So the ML-estimated highest phonon frequency of C6 Mn1 Ni1 Rb2 Sb6 is 940 wavenumbers.

So the ML-estimated highest phonon frequency of N1 Si1 Ta3 is 620 wavenumbers.